Estimates, from a fitted model

Parameter used for S0.7O6.3Ru2Yb2 — ML-estimated ion-clamped dielectric constant: 7.2

Parameter used for W0.8Te0.2O2 — ML-estimated ion-clamped dielectric constant: 5.8